{"compound": "amorphous Cr0.61Cu0.1B0.29", "method": "ML-r2SCAN", "remark": "a learned potential made the glass", "formation energy [eV per atom]": 0.19}
{"compound": "AlLiBa4S6", "space_group": "P21/c", "method": "ML-r2SCAN+rVV10", "conduction-band effective mass [mₑ]": 0.84}
{"compound": "KNbO3/Ba0.5Sr0.5GeO3 on SrTiO3(001)", "method": "an ML model of a dielectric-dependent hybrid + SOC", "remark": "this method failed a lab check", "VBO (KNbO3 − Ba0.5Sr0.5GeO3) [eV]": -0.37}
{"compound": "F-43m ZnS(110) on Pm-3m BaSnO3(110), fit 2", "method": "ML-r2SCAN+rVV10", "remark": "this method failed a lab check", "ideal work of separation (W_sep) [J/m2]": 1.07}
{"compound": "amorphous Sb90Al10 oxynitride with 30% N", "method": "ML-r2SCAN", "remark": "a learned potential made the glass", "formation energy [eV per atom]": -1.32}
{"compound": "GaMg2AgTe4", "space_group": "I-42m", "system": "Zn at the Ga position (Zn_Ga)", "method": "ML-r2SCAN+rVV10 with HSE06 band edges", "remark": "further charges may be stable", "charge-state transition level (0/1−) referenced to the VBM [eV]": 0.19}
{"compound": "Ca3SbP", "space_group": "Pm-3m", "system": "absolute temperature 300 K", "method": "ML-r2SCAN", "isotope-pure lattice thermal conductivity (LTC) [W m⁻¹ K⁻¹]": 2.08}
{"compound": "Al0.625Ga0.375N/HgO on Al0.9375Ga0.0625N(0001)", "method": "ML-HSE06 + SOC", "remark": "this method failed a lab check", "VBO (Al0.625Ga0.375N − HgO) [eV]": -1.05}
{"compound": "N2Cu7AsO5Si", "space_group": "P21", "method": "ML-r2SCAN+U+rVV10", "m_h [mₑ]": 3.7}
{"compound": "PtSr2 (010)", "space_group": "Pnma", "method": "ML-r2SCAN", "workfunction [eV]": 2.58}
{"compound": "I-42m Cu2HgGeS4(110) on P-4m2 InGaP2(001) [zincblende (100)]", "method": "ML-r2SCAN+rVV10 with HSE06 band edges", "VBO (Cu2HgGeS4 − InGaP2) [eV]": -0.33}
{"compound": "PdAuLi2 (110)", "space_group": "F-43m", "method": "ML-r2SCAN+rVV10", "γ_surf [J/m2]": 1.13}